Compound; Space group; Case; Theory; Result
Cs3KMn2N6; P-1; temperature: 300; ML-r²SCAN; isotropic average of the lattice thermal conductivity tensor at room temperature without isotopic disorder (phonon Boltzmann equation, r2SCAN meta-GGA) 1.3 W m-1 K-1
YCoHfN3; Pmmn; at 300 K; ML-r²SCAN; lattice thermal conductivity κl in the absence of isotopic disorder 9 W m-1 K-1